Rough figures, taken from calculations and perturbed at random.

[approximate HSE] The E_CBM - E(2+/+) for the Ca_Al–Ti_Al pair in alpha-aluminum(III) oxide (R-3c) is 7.16 eV.
Note on Si0.5Ge0.5 contacted by an amorphous Ti0.50(Si,Ge)0.50 film containing arsenic on germanium site 1 (adjacent to 1 Ti, 3 Ge and 1 Si, sample 1): dopant segregation energy referenced to the bulk with approximate r2SCAN (VASP, relaxed) is -0.4 eV.
Note on the Al_Si–B_Si pair in alpha-quartz silicon(IV) oxide (remark: the host may rearrange around Al_Si–B_Si(0)): acceptor ionization energy (0/-) with approximate r²SCAN is 1.13 eV.
We report the approximate r²SCAN lowest energy found at a separation of 4.98 Å relative to the nearest-neighbor pair (charge state +1) for the Al_Hf–V_O pair in m-hafnium(IV) oxide as about 0.91 eV.
Checked the approximate HSE association energy for neutral defects (positive means attraction) for the Ge_Y–V_O pair in cubic yttrium sesquioxide (Ia-3) and got about 2.0 eV.
Property: barrier to migration in the [0 1 0] direction; system: diffusion of interstitial carbon in β-gallium sesquioxide (q = +4); approximate HSE value: about 1.38 eV.
In approximate HSE, the ΔE_seg (bulk Ge → interface) associated with the oxygen interstitial defect at the interface formed by Si0.5Ge0.5 on the (001) face of germanium (1.55×10¹⁴ per cm²) (remark: the alloy is an ordered stand-in) is about -1.79 eV.
With the approximate r²SCAN functional, the vacancy–solute binding energy (positive values indicate attraction) for vacancy-mediated titanium diffusion on the tantalum sublattice in bcc elemental tantalum works out to about 0.2 eV.
The approximate PBE0 E(4+/2+) - E_VBM for the Sn_Zn–Sn_Zn pair in zinc monoxide (ZnO) (remark: Sn_Zn–Sn_Zn(+4) may not be converged) is 1.90 eV.
We report the approximate HSE06 with spin–orbit coupling conduction band step from ZnS0.5625Se0.0625Te0.375 to Zn0.5Mg0.5S0.4375Se0.5625 for the ZnS0.5625Se0.0625Te0.375/Zn0.5Mg0.5S0.4375Se0.5625 heterojunction, (001) orientation, at the in-plane lattice constant of GaAs as -0.15 eV.
The approximate HSE functional places the maximum saddle-point energy of jumps in which the solute moves for vacancy-mediated magnesium diffusion on the cadmium sublattice in cadmium(II) telluride (CdTe) (q = -2) at 0.9 eV.
In approximate HSE, the impurity energy difference (AlN bulk minus GaN bulk) associated with the AlN/GaN(0001) heterostructure with an interfacial N atom replaced by O (2.85×10¹⁴ per cm²) is about 0.62 eV.
Our approximate r²SCAN estimate of the 3D migration energy barrier Em for vacancy-mediated tungsten diffusion on the gold sublattice in gold (Au) is 1.83 eV.
In this work, the association energy for (Mg_Hf-Cu_i)^{+} formed from Mg_Hf^{-} + Cu_i^{2+} (positive means attraction) for the Mg_Hf–Cu_i pair in monoclinic hafnium(IV) oxide at the approximate r²SCAN level is about 2.38 eV.
Within the approximate r2SCAN+rVV10 with HSE06 band edges approximation, the valence band step from ZnCN2 to BeO for the hexagonal BeO(10-10)/tetragonal ZnCN2(100) heterojunction takes the value -0.8 eV.
[approximate r²SCAN] The energy required to form a vacancy for vacancy-mediated magnesium diffusion on the molybdenum sublattice in molybdenum (Mo) is about 3.0 eV.
